Estimated by a model fitted to DFT

## C-type Y2O3, P on Y's site next to Zr on Y's site
surrogate HSE06 results
binding energy (positive if they attract) (P_Y(-2) + Zr_Y(-1) → P_Y–Zr_Y(-3)): 1.2 eV

## β-Si3N4, Zr at a Si site beside Y substituting for Si
ML-estimated HSE06 results
binding energy (positive if they attract) (Y_Si(0) + Zr_Si(0) → Y_Si–Zr_Si(0)): 0.23 eV

## tetragonal SrTiO3, single La atom replacing Ti in the first coordination shell of Sb at a site normally held by Ti
surrogate HSE06 results
binding energy for all-neutral constituents: 2.69 eV

## silicon, Ag_Si-Zn_Si complex
ML-predicted HSE06 results
remark: shallow levels aren't counted
transition level above valence band (+1/0): 0.09 eV

## crystalline InGaZnO4, with Ga and Zn ordered in rows, La on In's site next to Te on O's site
ML-predicted HSE06 results
Fermi-level-dependent binding energy at the conduction band's bottom: 0.12 eV

## Sc2O3, Se(O) diffusing via V(O) carrying total charge +2, bixbyite
surrogate r2SCAN results
diffusion barrier: 2.19 eV

## monoclinic HfO2, Na at a Hf site paired with an extra, interstitial Co atom
ML-predicted HSE06 results
binding energy (positive if they attract) (Na_Hf(-1) + Co_i(+3) → Na_Hf–Co_i(+2)): 1.73 eV

## diamond, Zn at a C site beside substitutional S on the C sublattice
ML-HSE06 results
complex binding energy with E_F at mid-gap: 5.3 eV